β-Al0.5In0.25Ga1.25O3/β-AlIn0.5Ga0.5O3 heterojunction, (001) orientation, at the in-plane lattice constant of β-Ga2O3 by an ML model of a dielectric-dependent hybrid + SOC (remark: this method failed a lab check) => ΔE_c (β-AlIn0.5Ga0.5O3 relative to β-Al0.5In0.25Ga1.25O3) -0.06 eV
PbZrO3/K0.5Na0.5Ta0.25Nb0.75O3 heterojunction, (001) orientation, at the in-plane lattice constant of K0.5Na0.5Ta0.75Nb0.25O3 by an ML model of a dielectric-dependent hybrid + SOC (remark: this method failed a lab check) => ΔE_c (K0.5Na0.5Ta0.25Nb0.75O3 relative to PbZrO3) -0.86 eV
CaTiO3/Sr0.5Ca0.5Hf0.5Sn0.5O3 on LaInO3(001) by an ML model of a dielectric-dependent hybrid + SOC (remark: this method failed a lab check) => ΔE_c (Sr0.5Ca0.5Hf0.5Sn0.5O3 relative to CaTiO3) 2.23 eV
SrTi0.75Ge0.25O3/PbSnO3 heterojunction, (001) orientation, at the in-plane lattice constant of SrTiO3 by an ML model of a dielectric-dependent hybrid + SOC (remark: this method failed a lab check) => ΔE_c (PbSnO3 relative to SrTi0.75Ge0.25O3) 0.03 eV
K0.5Ag0.5NbO3/Ba0.5Pb0.5SnO3 heterojunction, (001) orientation, at the in-plane lattice constant of Sr0.5Pb0.5SnO3 by an ML model of a dielectric-dependent hybrid + SOC (remark: this method failed a lab check) => ΔE_c (Ba0.5Pb0.5SnO3 relative to K0.5Ag0.5NbO3) 0.14 eV
β-Al0.75In0.5Ga0.75O3/β-AlGaO3 heterojunction, (−201) orientation, at the in-plane lattice constant of β-Al0.25Ga1.75O3 by an ML model of a dielectric-dependent hybrid + SOC (remark: this method failed a lab check) => ΔE_c (β-AlGaO3 relative to β-Al0.75In0.5Ga0.75O3) 0.69 eV
β-AlIn0.25Ga0.75O3/β-Al0.75In0.5Ga0.75O3 heterojunction, (001) orientation, at the in-plane lattice constant of β-Al1.25In0.25Ga0.5O3 by an ML model of a dielectric-dependent hybrid + SOC (remark: this method failed a lab check) => ΔE_c (β-Al0.75In0.5Ga0.75O3 relative to β-AlIn0.25Ga0.75O3) -0.53 eV
β-Al0.5In0.5GaO3/β-Al0.5Ga1.5O3 on β-Ga2O3(010) by an ML model of a dielectric-dependent hybrid + SOC (remark: this method failed a lab check) => ΔE_c (β-Al0.5Ga1.5O3 relative to β-Al0.5In0.5GaO3) 0.59 eV
β-Ga2O3/β-Al0.5In0.5GaO3 heterojunction, (010) orientation, at the in-plane lattice constant of β-In0.25Ga1.75O3 by an ML model of a dielectric-dependent hybrid + SOC (remark: this method failed a lab check) => ΔE_c (β-Al0.5In0.5GaO3 relative to β-Ga2O3) -0.02 eV
β-Al0.5Ga1.5O3/β-Al0.25In0.25Ga1.5O3 on β-Al0.5In0.25Ga1.25O3(001) by an ML model of a dielectric-dependent hybrid + SOC (remark: this method failed a lab check) => ΔE_c (β-Al0.25In0.25Ga1.5O3 relative to β-Al0.5Ga1.5O3) -0.34 eV
β-Al0.25In0.25Ga1.5O3/β-Al1.5Ga0.5O3 heterojunction, (010) orientation, at the in-plane lattice constant of β-La0.25In0.25Lu1.5O3 by an ML model of a dielectric-dependent hybrid + SOC (remark: this method failed a lab check) => ΔE_c (β-Al1.5Ga0.5O3 relative to β-Al0.25In0.25Ga1.5O3) 1.30 eV
β-AlGaO3/β-In0.5Ga1.5O3 heterojunction, (010) orientation, at the in-plane lattice constant of β-In0.25Ga1.75O3 by an ML model of a dielectric-dependent hybrid + SOC (remark: this method failed a lab check) => ΔE_c (β-In0.5Ga1.5O3 relative to β-AlGaO3) -1.42 eV
BiAl0.5Sc0.5O3/AgTa0.5Nb0.5O3 heterojunction, (001) orientation, at the in-plane lattice constant of Ba0.5Pb0.5TiO3 by an ML model of a dielectric-dependent hybrid + SOC (remark: this method failed a lab check) => ΔE_c (AgTa0.5Nb0.5O3 relative to BiAl0.5Sc0.5O3) -0.57 eV
β-AlGaO3/β-Al1.5In0.25Ga0.25O3 heterojunction, (010) orientation, at the in-plane lattice constant of β-Al1.5Ga0.5O3 by an ML model of a dielectric-dependent hybrid + SOC (remark: this method failed a lab check) => ΔE_c (β-Al1.5In0.25Ga0.25O3 relative to β-AlGaO3) -0.22 eV
β-Al0.75Ga1.25O3/β-AlGaO3 heterojunction, (001) orientation, at the in-plane lattice constant of β-Al0.25In0.25Ga1.5O3 by an ML model of a dielectric-dependent hybrid + SOC (remark: this method failed a lab check) => ΔE_c (β-AlGaO3 relative to β-Al0.75Ga1.25O3) 0.26 eV
SrSnO3/LaAl0.5Y0.5O3 heterojunction, (001) orientation, at the in-plane lattice constant of PbSnO3 by an ML model of a dielectric-dependent hybrid + SOC (remark: this method failed a lab check) => ΔE_c (LaAl0.5Y0.5O3 relative to SrSnO3) 3.00 eV
La0.5Y0.5ScO3/Ba0.5Sr0.5Zr0.25Ti0.75O3 heterojunction, (001) orientation, at the in-plane lattice constant of La0.5Y0.5ScO3 by an ML model of a dielectric-dependent hybrid + SOC (remark: this method failed a lab check) => ΔE_c (Ba0.5Sr0.5Zr0.25Ti0.75O3 relative to La0.5Y0.5ScO3) -2.70 eV
LaScO3/SrHf0.5Sn0.5O3 heterojunction, (001) orientation, at the in-plane lattice constant of La0.5Bi0.5Al0.25In0.75O3 by an ML model of a dielectric-dependent hybrid + SOC (remark: this method failed a lab check) => ΔE_c (SrHf0.5Sn0.5O3 relative to LaScO3) 0.01 eV
BiAl0.5Sc0.5O3/YAlO3 on SrTiO3(001) by an ML model of a dielectric-dependent hybrid + SOC (remark: this method failed a lab check) => ΔE_c (YAlO3 relative to BiAl0.5Sc0.5O3) 2.73 eV
PbHfO3/SrHf0.25Sn0.75O3 heterojunction, (001) orientation, at the in-plane lattice constant of BaTiO3 by an ML model of a dielectric-dependent hybrid + SOC (remark: this method failed a lab check) => ΔE_c (SrHf0.25Sn0.75O3 relative to PbHfO3) 0.96 eV
SrHf0.75Sn0.25O3/KTa0.25Nb0.75O3 heterojunction, (001) orientation, at the in-plane lattice constant of BaTiO3 by an ML model of a dielectric-dependent hybrid + SOC (remark: this method failed a lab check) => ΔE_c (KTa0.25Nb0.75O3 relative to SrHf0.75Sn0.25O3) -3.24 eV
SrSnO3/Ba0.5Pb0.5SnO3 heterojunction, (001) orientation, at the in-plane lattice constant of LaAl0.5Lu0.5O3 by an ML model of a dielectric-dependent hybrid + SOC (remark: this method failed a lab check) => ΔE_c (Ba0.5Pb0.5SnO3 relative to SrSnO3) -0.61 eV
SrHfO3/Ba0.5Sr0.5Zr0.75Sn0.25O3 heterojunction, (001) orientation, at the in-plane lattice constant of BaSnO3 by an ML model of a dielectric-dependent hybrid + SOC (remark: this method failed a lab check) => ΔE_c (Ba0.5Sr0.5Zr0.75Sn0.25O3 relative to SrHfO3) -0.41 eV
SrHfO3/Ba0.5Sr0.5Zr0.75Sn0.25O3 heterojunction, (001) orientation, at the in-plane lattice constant of BaHf0.75Ti0.25O3 by an ML model of a dielectric-dependent hybrid + SOC (remark: this method failed a lab check) => ΔE_c (Ba0.5Sr0.5Zr0.75Sn0.25O3 relative to SrHfO3) -0.40 eV